compound; symmetry; system; theory; result
Y4Fe2O9; P21/c, No. 14; interchange of one Fe atom and one Y atom, charge: 0; ML-r²SCAN; energy to exchange two nearby atoms 2.08 eV
Ca2W3O8; P63mc, No. 186; at 300 K; ML-r2SCAN+U; isotopically pure lattice thermal conductivity 7.1 W/(m K)